Estimates, from a fitted model

For each compound: ML-estimated mean atomic volume [Å^3]; ML-estimated bulk modulus B [GPa]; ML-estimated total thermal conductivity [W/(m K)]; ML-estimated shear modulus [GPa]
Rb2LiPdF5 (space group P4/mbm, tetragonal) | 16.10 35.4 1.36 17.4
Na2Al2Si2O7F2 (space group C2/c, monoclinic) | 10.28 126 4.91 79
Gd0.15Ho0.85 | 31.3 40.1 7.9 25.3
Pt2Bi | 18.58 164 11.0 40.1
BaSi2In2N2O5 | 14.25 100 2.96 46.9
LiTmSiS4 | 20.8 50.0 1.57 24.5
InYCoO4 | 12.77 162 4.77 60
BaEu2IrO5 | 14.36 140 3.03 55
C8SeOF8 | 13.06 9.5 1.46 4.59
CaBaFeN2O9 (space group P21/c, monoclinic) | 13.09 56 1.96 24.7
ScCr(BO3)2 | 9.32 184 13.0 99
H4C6SeCl2O2 | 13.30 11.9 1.61 5.9
Al3FeTiBO9 (space group Pnma, orthorhombic) | 9.84 181 3.51 88
Fe3Mo3N0.8Sb0.2 | 12.58 249 5.3 97
SrLu2S4 | 23.4 71 2.17 36.4
KPbGa2F9 | 13.66 46.3 1.18 23.3
NaAg4Sb2 | 22.4 44.6 9.8 10.5
CuGeSe2 | 22.3 56 3.12 23.8
Gd3S8Si2Cl | 22.1 56 1.09 25.9
Ba2Au0.3Ag0.7Al7 | 23.2 56 19.9 34.3
AsSbTeSe2 | 26.8 40.5 0.70 17.7
Li3P2H7O10 (space group P21/c) | 9.32 34.4 1.29 19.8
VH6C9NF2 | 10.89 13.9 2.57 7.5
Tm2MgGe2 | 21.5 81 16.2 59